ML-DFT (r2SCAN) gives the Ge(110)–Ni interface an interface energy of 0.28 J/m².
ML-DFT (r2SCAN) gives the diamond(111)–Sr interface an interface energy of 3.20 J/m².